Estimated by a model fitted to DFT

garnet Al₅Y₃O₁₂, Mo diffusing interstitially, charge state +6 | ML-r2SCAN | migration barrier 1.72 eV
4H-SiC, diffusion of the La_C-v_C complex, charge state +1 | ML-predicted r2SCAN | migration barrier 6.33 eV
monoclinic ZrO₂, diffusion of the Zn_Zr-v_Zr complex, charge state -6 | estimated r2SCAN | migration barrier 2.17 eV
ZnO (P63mc), N migration by the interstitial mechanism, wurtzite, charge -1 | ML-predicted r2SCAN | migration barrier 1.56 eV
rhombohedral YOF, Zr diffusing interstitially, charge state +1 | ML-r2SCAN | migration barrier 1.79 eV
NiSi2 (Fm-3m), I migration by the vacancy mechanism, fluorite-type, on Ni's site, paired with a vacancy of Ni | ML-r2SCAN | migration barrier 3.11 eV
C (Fd-3m), Cr migration by the vacancy mechanism, diamond-cubic, on C's site, paired with a vacancy of C, charge -1 | ML-r2SCAN | migration barrier 7.74 eV
tetragonal SnO, Pt diffusing interstitially, charge state 0 | surrogate r2SCAN | migration barrier 0.97 eV
rutile SnO₂, C diffusing interstitially, charge state +2 | surrogate r2SCAN | migration barrier 1.17 eV
WC-type TaN, diffusion of the Zn_N-v_N complex | estimated r2SCAN | migration barrier 4.69 eV
rocksalt TaC, diffusion of the I_C-v_C complex | estimated r2SCAN | migration barrier 4.27 eV
zincblende GaP, S diffusing interstitially, charge state +1 | ML-estimated r2SCAN | migration barrier 1.26 eV